K₂Sr₂Ta₇InO₂₂ [P6̄c2] by ML-r2SCAN meta-GGA -> hole effective mass mp* 5.9 m₀
BaP₄Te₂ [P2₁2₁2] by ML-r2SCAN and r2SCAN+rVV10 -> electronic contribution to the dielectric constant 9.7